Surrogate-model predictions

According to ML-r2SCAN+rVV10, a P6/mmm CoSn(20-21)/Pm-3m PdCu3(110) stack has a work of separation of 2.66 J/m².
According to ML-r2SCAN+rVV10, a R32 Ni3S2(01-12)/Fm-3m LiBr(100) stack (remark: this method failed a lab check: work of separation) has a work of separation of 0.56 J/m².
According to ML-r2SCAN+rVV10, a P63/mmc Mg(0001)/I-42d AgAlSe2(101) stack (remark: this method failed a lab check: work of separation) has a work of separation of 0.97 J/m².
According to ML-r2SCAN+rVV10, a P63/mmc PdTe(0001)/P63/mmc BaNiO3(10-10) stack (remark: this method failed a lab check: work of separation) has a work of separation of 0.85 J/m².
According to ML-r2SCAN+rVV10, a P63/mmc TiSe(10-10)/R-3m RbSmO2(10-11) stack (remark: this method failed a lab check: work of separation) has a work of separation of 0.46 J/m².
According to ML-r2SCAN+rVV10, TiAl(101) on top of Mo-terminated Mo3Si(001) (A15 type) (remark: this method has passed no lab check, and failed one on pairs that react) has a work of separation of 3.65 J/m².
According to ML-r2SCAN+rVV10, an Im-3m Cr(111)/P4/nmm InBi(001) stack has a work of separation of 2.07 J/m².
At the ML-r2SCAN+rVV10 level, a Fm-3m TbTe(100)/R-3m NaRhO2(10-14) stack (remark: this method failed a lab check: work of separation) shows a work of separation of 1.57 J/m².